# Learned estimates of DFT results

crystal, theory, remark, electron barrier [eV]
Mo(110)/monolayer WSi2N4, ML-r2SCAN+rVV10 with HSE06 band edges, this method failed a lab check, 0.3
Pb(111)/monolayer GaS, ML-r2SCAN+rVV10 with HSE06 band edges, this method failed a lab check, 0.5
ZrC(100)/monolayer α-In2Se3 (octahedral In down), ML-r2SCAN+rVV10 with HSE06 band edges, this method failed a lab check, -0.5
Al(111)/monolayer PdSe2, ML-r2SCAN+rVV10 with HSE06 band edges, this method failed a lab check, 0.9